Within ML-r2SCAN+rVV10, Mg3O16Se2Ta3Zn6 (No. 2) is found to have a hole mass of 4.9 m_e.
Within ML-r²SCAN, Ba2HfW2N6 (R32) is found to have a hole mass of 1.16 m_e.
Within ML-r2SCAN+rVV10, Br2SSr2 (No. 9) is found to have a hole mass of 4.0 m_e.
Within ML-r²SCAN, O2SeZn3 (No. 166) is found to have a hole mass of 0.88 m_e.
Within ML-r2SCAN+rVV10, C10H12Cl2FeO6 (No. 15) is found to have a hole mass of 28.7 m_e.
Within ML-r2SCAN+rVV10, F4H11N6O2Si8Zn (No. 2) is found to have a hole mass of 5.3 m_e.
Within ML-r²SCAN, Ca2NaO4Sc (No. 139) is found to have a hole mass of 1.52 m_e.
C8H11N5O4 (No. 11) was studied in ML-r2SCAN+rVV10, where its hole mass equals 7.1 m_e.
ZnGe2O5 (P-1) was studied in ML-r2SCAN+rVV10, averaged at 300 K, where its mean hole mass equals 3.7 mₑ.
Within ML-r²SCAN, Li3PuAl2Se6 (P3) is found to have a hole mass of 10.4 m_e.
cesium magnesium ferrocyanide (Cs2MgFe(CN)6) (No. 225) was studied in ML-r²SCAN, where its hole mass equals 3.9 m_e.
dicalcium stannate (Ca2SnO4) (No. 64) was studied in ML-r²SCAN, where its hole mass equals 3.00 m_e.
O14STe4Yb2 (No. 2) was studied in ML-r²SCAN, where its hole mass equals 9.4 m_e.
Within ML-r2SCAN+rVV10, I4K2Pb (No. 65) is found to have a hole mass of 2.41 m_e.
Within ML-r2SCAN+rVV10, Cl12Cs3Eu4Rb (No. 5) is found to have a hole mass of 37 m_e.
Within ML-r2SCAN+rVV10, CsCrGeBr6 (P312) is found to have a hole mass of 13.1 m_e.
YHfSbO6 (P-31c) was studied in ML-r²SCAN, where its hole mass equals 5.0 m_e.
BaNb2Rb6S6Se2Te2 (No. 62) was studied in ML-r2SCAN+rVV10, where its hole mass equals 4.0 m_e.
Within ML-r2SCAN+rVV10, C10H12Br2CuN4O2 (P-1) is found to have a hole mass of 11.5 m_e.
Within ML-r2SCAN+rVV10, SrZnSe2 (I-42d) is found to have a hole mass of 0.66 m_e.
Within ML-r²SCAN, Bi3CrF4O8Ta (No. 9) is found to have a hole mass of 4.5 m_e.
Cu2Fe2O13Ti4 (No. 12) was studied in ML-r2SCAN+U, where its hole mass equals 8.1 m_e.
Within ML-r²SCAN, Al2B8Cl3NaO18Sr4 (No. 102) is found to have a hole mass of 2.74 m_e.
C26H36N4O8Zn (P-1) was studied in ML-r2SCAN+rVV10, where its hole mass equals 12.4 m_e.
Within ML-r2SCAN+rVV10, Br6GaNaSn2 (No. 146) is found to have a hole mass of 1.24 m_e.
U3TaTl6O7F15 (C2/m) was studied in ML-r²SCAN, where its hole mass equals 3.6 m_e.
Br4Cl2Cs6F12Ir3 (No. 62) was studied in ML-r2SCAN+rVV10, where its hole mass equals 12.1 m_e.
Within ML-r2SCAN+rVV10, Cd3I3P (No. 6) is found to have a hole mass of 0.69 m_e.
Within ML-r²SCAN, AlCa2NbO6 (No. 146) is found to have a hole mass of 3.07 m_e.
Within ML-r2SCAN+rVV10, Ba3S5Ta (No. 62) is found to have a hole mass of 5.8 m_e.
Cu2Gd6O22Po3V2 (No. 85) was studied in ML-r²SCAN, where its hole mass equals 6.0 m_e.
AuBr4K5 (No. 12) was studied in ML-r2SCAN+rVV10, where its hole mass equals 3.9 m_e.